cubic BaS(100)/cubic BaS(100), coincidence cell 2 | ML-r2SCAN+rVV10 with HSE06 band edges | valence offset (film less substrate): 0.03 eV
cubic K2O(111)/α-CaF2(110) | ML-r2SCAN+rVV10 with HSE06 band edges | valence offset (film less substrate): 4.66 eV
P-AuBr(001)/cubic ZnS(100), coincidence cell 2 | ML-r2SCAN+rVV10 with HSE06 band edges | valence offset (film less substrate): -0.22 eV
tetragonal Y2Ge2O7(001)/cubic PbO(100) | ML-r2SCAN+rVV10 with HSE06 band edges | valence offset (film less substrate): -3.13 eV
cubic RbBr(100)/monoclinic TaON(100) | ML-r2SCAN+rVV10 with HSE06 band edges | valence offset (film less substrate): -0.05 eV
Pna21 ZnGeN2(010) on Fm-3m SrF2(110) | ML-r2SCAN+rVV10 with HSE06 band edges | valence offset (film less substrate): 3.87 eV
rhombohedral MoS2(0001)/tetragonal InGaAs2(100) [zincblende (110)] | ML-r2SCAN+rVV10 with HSE06 band edges | valence offset (film less substrate): -0.61 eV
trigonal ZrS2(0001)/tetragonal PtS(101) | ML-r2SCAN+rVV10 with HSE06 band edges | valence offset (film less substrate): -0.85 eV
tetragonal BaMoO4(101)/tetragonal SnO2(100) | ML-r2SCAN+rVV10 with HSE06 band edges | valence offset (film less substrate): 0.96 eV
hexagonal InGaO3(0001)/M-fergusonite PrNbO4(110), coincidence cell 2 | ML-r2SCAN+rVV10 with HSE06 band edges (remark: 4f levels left out) | valence offset (film less substrate): -1.21 eV
B3 AlSb(110)/hexagonal BaAgP(0001) | ML-r2SCAN+rVV10 with HSE06 band edges | valence offset (film less substrate): -1.03 eV
rhombohedral NaInSe2(01-12)/cubic PbSe(100) | ML-r2SCAN+rVV10 with HSE06 band edges | valence offset (film less substrate): -1.82 eV
orthorhombic Sr3GeO(100)/rhombohedral CaPdF6(01-12) | ML-r2SCAN+rVV10 with HSE06 band edges | valence offset (film less substrate): 3.55 eV
tetragonal BaTiO3(100)/half-Heusler TaRuSb(110) | ML-r2SCAN+rVV10 with HSE06 band edges | valence offset (film less substrate): -2.83 eV
trigonal Li2CeP2(0001)/α-Li2O(111) | ML-r2SCAN+rVV10 with HSE06 band edges | valence offset (film less substrate): 1.80 eV
t-HfO2(100)/ε-ZnO2H2(001) | ML-r2SCAN+rVV10 with HSE06 band edges | valence offset (film less substrate): 0.30 eV
P63/mmc InGaO3(0001) on Fd-3m Si(110), fit 3 | ML-r2SCAN+rVV10 with HSE06 band edges | valence offset (film less substrate): -3.18 eV
cubic OsSi(100)/trigonal La2O3(0001) | ML-r2SCAN+rVV10 with HSE06 band edges | valence offset (film less substrate): 2.85 eV
orthorhombic InGaN2(100) [wurtzite (11-20)]/zircon-type HfSiO4(101), coincidence cell 3 | ML-r2SCAN+rVV10 with HSE06 band edges | valence offset (film less substrate): 2.07 eV
cubic RbF(100)/B2 TlCl(100) | ML-r2SCAN+rVV10 with HSE06 band edges | valence offset (film less substrate): -2.84 eV
tetragonal SnO2(100)/tetragonal CuInSe2(110) | ML-r2SCAN+rVV10 with HSE06 band edges | valence offset (film less substrate): -2.69 eV
Pbcm CaNb2O4(010) on P42/nmc ZrO2(101) | ML-r2SCAN+rVV10 with HSE06 band edges | valence offset (film less substrate): 5.22 eV
Pbam Pb3O4(100) on P-3m1 SnSe2(0001) | ML-r2SCAN+rVV10 with HSE06 band edges | valence offset (film less substrate): -0.09 eV
Fm-3m K2PtCl6(100) on F-43m BN(110) | ML-r2SCAN+rVV10 with HSE06 band edges | valence offset (film less substrate): 0.93 eV
Fm-3m Mg2Sn(111) on F-43m ScPtSb(100) | ML-r2SCAN+rVV10 with HSE06 band edges | valence offset (film less substrate): -0.32 eV
orthorhombic La3TaO7(100)/rhombohedral BiAlO3(11-20) | ML-r2SCAN+rVV10 with HSE06 band edges | valence offset (film less substrate): 0.66 eV
hexagonal CdS(0001)A/tetragonal BaSe3(100) | ML-r2SCAN+rVV10 with HSE06 band edges | valence offset (film less substrate): -0.60 eV
orthorhombic SrSnO3(001)/orthorhombic Ca2SnO4(010) | ML-r2SCAN+rVV10 with HSE06 band edges | valence offset (film less substrate): -0.21 eV
rhombohedral La4Ti3O12(0001)/tetragonal SnO2(110) | ML-r2SCAN+rVV10 with HSE06 band edges | valence offset (film less substrate): 1.19 eV
hexagonal MoTe2(0001)/trigonal Pr2O3(0001) | ML-r2SCAN+rVV10 with HSE06 band edges (remark: 4f levels left out) | valence offset (film less substrate): 1.43 eV
orthorhombic InGaN2(110) [wurtzite (10-10)]/cubic antiperovskite K3OI(100), coincidence cell 2 | ML-r2SCAN+rVV10 with HSE06 band edges | valence offset (film less substrate): 0.66 eV
chalcopyrite CaGeN2(110)/orthorhombic perovskite BaTiO3(100) | ML-r2SCAN+rVV10 with HSE06 band edges | valence offset (film less substrate): 1.67 eV